Ba2Cu2ThTe5 (C2/m)
functional: ML-HSE06
estimated bandgap energy: 0.87 eV